A dilute Al solute in Pd (Fm-3m) was studied in ML-DFT (r2SCAN), where its solution enthalpy referenced to the pure solute element equals -2.7 eV.
Ag$_{12}$ZnSc$_{3}$ (#119) was studied in ML-DFT (r2SCAN), where its predicted band gap equals 0.0 eV.
Within ML-r2SCAN+U, Ca$_{2}$MnTiO$_{6}$ (#87) is found to have a predicted band gap of 1.9 eV.
Within ML-RPBE, Ca$_{3}$Sc$_{2}$In$_{5}$(0 2 3) (#63) is found to have a RPBE adsorption energy of O of -2.6 eV.
Ga (010)/Li$_{2}$CO$_{3}$ (001) was studied in ML-r2SCAN+rVV10 (remark: this method failed a lab check), where its reversible work per unit area to separate the interface into two free surfaces equals 0.2 J/m².
Within ML-DFT (r2SCAN), the Sc–Ta antisite pair in ScTiTaO$_{6}$ (#102) (charge: 0) is found to have a swap energy ΔE$_{swap}$ for two nearby atoms of 0.2 eV.
Te migration by the interstitial mechanism in LiYTe2 (R-3m) (path: the easiest) was studied in ML-r2SCAN+rVV10 on a learned potential's paths, where its barrier height for migration equals 0.3 eV.
a β-Ga$_{1.25}$Al$_{0.75}$O$_{3}$/β-Ga$_{0.75}$Al$_{1.25}$O$_{3}$ heterostructure, coherently strained to (001)-oriented β-Al$_{0.25}$In$_{0.25}$Ga$_{1.5}$O$_{3}$ was studied in an ML model of a dielectric-dependent hybrid with spin–orbit coupling (remark: this method failed a lab check), where its band offset CBM(second layer) − CBM(first layer) equals 0.4 eV.